Q: What does ML-DFT (r2SCAN) give for Mg$_{3}$Rh$_{2}$Au (Cmmm)?
A: The formation energy is -0.58 eV/atom.